Machine-learning estimates, not calculations

With estimated r²SCAN+rVV10, we obtain for cubic Ca3BiN(100) grown on cubic Ar(111) a work of separation of 0.13 J/m².
Calculations on Pm-3m LiTl(100) on Pnma PtSi(011) with estimated r²SCAN+rVV10 yield a work of separation of 1.91 J/m².
Calculations on fcc Au(110) grown on cubic ScAl3(110) with estimated r²SCAN+rVV10 yield a work of separation of 3.88 J/m².
With estimated r²SCAN+rVV10, we obtain for I41/a BaWO4(112) on I-4 ZnAl2Se4(100) a work of separation of 0.43 J/m².
With estimated r²SCAN+rVV10, we obtain for monoclinic CuNbO3(021) grown on orthorhombic SrCaSi(001) a work of separation of 2.14 J/m².
Calculations on β-W(110) grown on cubic YPd3(110) with estimated r²SCAN+rVV10 yield a work of separation of 4.47 J/m².
Calculations on orthorhombic Nb2B3(010) grown on tetragonal Cs2HgO2(001) with estimated r²SCAN+rVV10 (remark: this method failed a lab check: work of separation) yield a work of separation of 0.44 J/m².
Calculations on cubic TiN(100) grown on AlB2-type ThNi2(10-11) with estimated r²SCAN+rVV10 yield a work of separation of 1.93 J/m².
With estimated r²SCAN+rVV10, we obtain for tetragonal Hf3Te2(001) grown on B2 VTc(111) a work of separation of 1.96 J/m².